ML-r²SCAN+rVV10 with HSE06 band edges predicts that the orthorhombic disilicon dinitride oxide (110)/cubic barium fluoride (111) heterojunction has a VBM of Si₂N₂O relative to BaF₂ of 3.22 eV. ML-r²SCAN+rVV10 with HSE06 band edges predicts that the copper(111)/orthorhombic perovskite-structured calcium titanate (001) interface has a Schottky barrier Φn of 0.26 eV. ML-r²SCAN+U gives KCrGaPbF9 (P21/c) a hole mass of 14.7 m_0. ML-r²SCAN+rVV10 predicts that hexagonal tungsten carbide (101̄0) deposited on cubic YPt₃(111) (remark: this method failed a lab check) has a work of interfacial separation of 4.21 J/m2. ML-r²SCAN+rVV10 gives amorphous silicon zirconium aluminum boron oxynitride (Zr/(Si+Zr+Al+B) = 0.29, Al/(Si+Zr+Al+B) = 0.15, B/(Si+Zr+Al+B) = 0.08, N/(N+O) = 0.43) (remark: a learned potential made the glass) a Young's modulus of 136 GPa. ML-r²SCAN+rVV10 with HSE06 band edges predicts that Pd(111) on InTaO4(−111) (wolframite structure) has a Schottky barrier Φn of 2.54 eV. ML-r²SCAN with HSE06 band edges gives a substitutional Ce impurity at the Sc site in ScAlTeO₆ (P3̄1c, #163) (remark: further charges may be stable) a (+/0) donor level above the valence band of 3.27 eV. ML-r²SCAN predicts that Cs₂CaBa₃F₁₂ (P6̄, #174) has a heat of formation of -3.52 eV/atom. ML-r²SCAN gives Cu₃Ba/a-ZrO₂ (remark: a learned potential made the glass) an unrelaxed W_sep of 2.00 J/m2. ML-r²SCAN+rVV10 gives Zn₂HgCdS₄ (I4̄2m, #121) an isotopically pure average lattice thermal conductivity at 300 K (r2SCAN, BTE) of 3.03 W/m-K. ML-r²SCAN gives MgNi₂Al₉ (P6/mmm, #191) a heat of formation of -0.23 eV/atom. an ML model of a learned potential gives amorphous S55Ta45 oxide a ρ of 4.58 g/cm³.